Sr3AgMg8(AsO4)8 (P-1, No. 2) was studied in ML-PBE0, where its predicted band-gap energy equals 3.12 eV.
C7H8O (P2_1, No. 4) was studied in ML-DD-r2SCANH with spin-orbit coupling, where its predicted band-gap energy equals 6.35 eV.
BaLuBeNbO6 (Fm-3m, No. 225) was studied in ML-DFT-HSE06, where its predicted band-gap energy equals 4.18 eV.
Na8Ga6Ge6O25 (R3) was studied in ML-DFT-HSE06, where its predicted band-gap energy equals 4.71 eV.
Li2Mn2O3 (R-3m) was studied in ML-GW (G0W0@HSE06), where its predicted band-gap energy equals 4.38 eV.
Within ML-DFT-HSE06, Rb3YF6 (P2_1/c, No. 14) is found to have a predicted band-gap energy of 8.39 eV.
Within ML-DFT-HSE06, AgTi3Br8 (Cm, No. 8) is found to have a predicted band-gap energy of 1.15 eV.
Within ML-DFT-HSE06, BaAg2SiSeS3 (Cm, No. 8) is found to have a predicted band-gap energy of 1.76 eV.